Estimates from a network trained on simulations for real and hypothetical materials.

We ran ML-r2SCAN+rVV10 on BeSe₂S₆ (C2/m) and found that its m_e* is 0.66 m_e.
We ran ML-r2SCAN+rVV10 on Si14H8F6N2 (P21/c) and found that its m_e* is 0.91 m_e.
We ran ML-r2SCAN+rVV10 on NaH2SI (Pmma) and found that its m_e* is 0.40 m_e.
When Ca3UO6 (R-3) is calculated with ML-r2SCAN+rVV10, the m_e* is 34 m_e.
We ran ML-r²SCAN on K2GeF6 (P21/c) and found that its m_e* is 0.69 m_e.
We ran ML-r²SCAN on Cr₃MgO₉ (C2/c) and found that its m_e* is 7.5 m_e.
We ran ML-r²SCAN on MgAg₂GeSe₃S (Cm) and found that its m_e* is 0.153 m_e.
When Sr₃KP₂H (Pnma) is calculated with ML-r²SCAN, the m_e* is 1.27 m_e.
We ran ML-r²SCAN on Bi2ZnCl8 (C2/m) and found that its m_e* is 0.97 m_e.
When LiGaTi₂O₆ (R3̄) is calculated with ML-r²SCAN, the m_e* is 3.8 m_e.
When Ce₂PbRb₂S₆ (C2/m) is calculated with ML-r2SCAN+rVV10, the m_e* is 47 m_e.
When Ag₂Fe₂LiO₅ (Cc) is calculated with ML-r2SCAN+U, the m_e* is 3.2 m_e.